Rough figures, taken from calculations and perturbed at random

Crystal & System & Method & Remark & Fixed-charge binding energy for v_Hf(-2) + v_O(+2) → v_Hf–v_O(0) [eV] \\
\hline
ferroelectric orthorhombic HfO2 & nearest-neighbour configuration of the V_Hf defect and the O vacancy & approximate HSE06 & the host may rearrange around v_Hf–v_O(0); v_Hf can rearrange into a lower defect & 1.81 \\